Calculated results with some random noise added

Formula & Symmetry & Case & Theory & Remark & Result \\
\hline
diamond-cubic carbon & - & interstitial hydrogen diffusion, singly positive & approximate DFT-r2SCAN & - & migration barrier (in all three dimensions) 0.63 eV \\
hafnium zirconate & #7 & complex formed by aluminum on the hafnium site and scandium on the hafnium site (Al$_{\mathrm{Hf}}$–Sc$_{\mathrm{Hf}}$), ordered alloy & approximate DFT-HSE06 & the host may rearrange around Al_Hf–Sc_Hf(0) & binding energy (positive if they attract) (Al_Hf(0) + Sc_Hf(0) → Al_Hf–Sc_Hf(0)) 1.1 eV \\